Machine-learning estimates for materials that may not exist (not calculations)

When LiTaNb2 (Cmme, No. 67) is calculated with ML-r2SCAN, the formation energy is 0.13 eV atom⁻¹. When In2W2O9 (Pbcn, No. 60) is calculated with ML-r2SCAN, the CBM effective mass is 2.25 mₑ. We ran ML-HSE06 + SOC on the In0.3125Al0.6875As/In0.25Al0.75As0.875P0.125 interface, (001) orientation, at the in-plane lattice constant of GaAs0.875P0.125 (remark: this method failed a lab check) and found that its band offset CBM(second layer) − CBM(first layer) is -0.06 eV. When F vacancy in Rb2PbCl4F2 (C2/m) (in the growth that favours it most) is calculated with ML-r²SCAN with HSE06 band edges (remark: further charges may be stable), the defect formation energy E^f for a mid-gap Fermi level is 0.38 eV. When Rb2Zn2ThTeS4 (Cmcm, No. 63) is calculated with ML-r2SCAN, the high-frequency dielectric constant ε_∞ (r2SCAN) is 4.75. When the (0001) surface of KBaGaC6 (P-3m1, No. 164) is calculated with ML-r²SCAN+rVV10, the work function is 2.36 eV. We ran ML-r²SCAN+rVV10 on the (-112) surface of AuTe4S2Br2 (P-1) and found that its work function is 5.27 eV. When Y2ScZrP4 (P4mm, No. 99) is calculated with ML-r2SCAN, the electron-phonon resistivity at 300 K is 18.6 μΩ·cm. When F-43m BP(110) on I4/mmm Ba2ZrS4(110) is calculated with ML-r²SCAN+rVV10 (remark: this method failed a lab check), the work of separation is 0.90 J/m2. When CaYAgGe (F-43m) is calculated with ML-r2SCAN, the predicted band gap is 0.00 eV. When Ca2MgZnAs2Cl2 (P2_1/m, No. 11) is calculated with ML-HSE06, the predicted band gap is 2.07 eV. When a VNi2Ga contact to In2AsP (110) is calculated with ML-r²SCAN with HSE06 band edges (remark: this method failed a lab check), the φ_Bn is -0.20 eV. We ran ML-r²SCAN with HSE06 band edges on La on Ba's site in BaGaSnH (P3m1) (remark: further charges may be stable) and found that its E(+1/0) - E_VBM is 0.81 eV. We ran ML-r2SCAN on amorphous 49GeO2·35SrO·16TiO2 (remark: a learned potential made the glass) and found that its low-frequency dielectric constant is 11.3. We ran ML-r2SCAN on Lu2PdO4 (P21/c) and found that its electronic part of the relative permittivity (ε_el) is 5.56. When cubic SiC2N4 (110)/Te2PtO6 (101) (P4_2/mnm) is calculated with ML-r²SCAN+rVV10 with HSE06 band edges, the band offset VBM(film) − VBM(substrate) is -0.84 eV. We ran ML-r²SCAN+rVV10 on monolayer GeS/Zn (10-10) and found that its work of adhesion W_adh for rigid separation is 0.52 J/m2. When Ac3AsS3 (R3c) is calculated with ML-r2SCAN, the predicted band gap is 1.54 eV. We ran ML-r²SCAN+rVV10 on CsFr5Cl6 (C2/m) and found that its CBM effective mass is 0.37 mₑ. When a neutral Ru vacancy defect in Zr4RuRh3 (I4/mmm, No. 139) (Ru-rich limit) is calculated with ML-r2SCAN, the ΔE_f is 1.37 eV. We ran ML-r²SCAN+rVV10 on C20H30Br2O2P2Pt (P-1, No. 2) and found that its CBM effective mass is 6.9 mₑ. We ran ML-r²SCAN with HSE06's shift on amorphous Si0.68Ti0.32O0.878N0.748 (remark: a learned potential made the glass; this method failed a lab check) and found that its predicted Tauc bandgap E_g is 3.44 eV. When monolayer GaTe/HfTe2 is calculated with ML-r²SCAN+rVV10, the work of adhesion W_adh for rigid separation is 0.23 J/m2. When In on Cd's site in CuCdGaS3 (Cm) is calculated with ML-r²SCAN with HSE06 band edges (remark: further charges may be stable), the E(+1/0) - E_VBM is 1.37 eV. When Sr4RhPd3 (Pmm2, No. 25) is calculated with ML-r2SCAN, the plasma frequency ω_p is 2.43 eV. We ran ML-r2SCAN on the (1 0 1) surface of LiRuP (P4/nmm, No. 129) and found that its E_surf is 1.17 J/m2. We ran ML-r2SCAN on Li6Gd(BO3)3 (P21/c) (at 300 K) and found that its isotopically pure κ_ph is 2.43 W m⁻¹ K⁻¹. When Mg4Ni12SeS3O12 (C2/c, No. 15) is calculated with ML-HSE06, the electronic part of the relative permittivity (ε_el) is 5.44. When Bi3ScSi6O18 (P3, No. 143) is calculated with ML-r2SCAN, the CBM effective mass is 1.23 mₑ. When CdZn2Se3 (Cc) is calculated with ML-r²SCAN+rVV10 (remark: without LO-TO splitting), the ω_max(Γ) is 225 cm^-1. We ran ML-PBEsol on Ta2VSe2S4 (R3m) and found that its electron-phonon resistivity at 300 K is 154 μΩ·cm. When CeVO4Cl (C2/m, No. 12) is calculated with ML-r²SCAN+U+rVV10, the predicted band gap is 1.37 eV.